Values estimated by a neural network

Compound; Space group; Method; Remark; Result
YMgNiCu; #216; ML-DFT (r2SCAN); -; predicted energy band gap 0.00 eV
Cs₃K₃La₂Te₄O₁₈; #194; ML-DFT (r2SCAN); without LO-TO splitting; top zone-centre optical mode 807 cm⁻¹